Estimated by a model fitted to DFT

[surrogate HSE06] monoclinic HfO2 (P21/c), extra, interstitial Cu atom next to a N_i interstitial (remark: shallow levels aren't counted): position of the +4/+3 level above the VBM = 1.49 eV